Machine-learning estimates, not calculations

{"formula": "rock-salt TiC", "case": "Ca on Ti moving with a neighbouring V_Ti", "xc": "surrogate r2SCAN", "long-range migration barrier [eV]": 4.75}
{"formula": "SiC", "sg": "P63mc", "case": "diffusing Ta interstitials, q = +2, 4H", "xc": "estimated r2SCAN", "migration barrier [eV]": 2.24}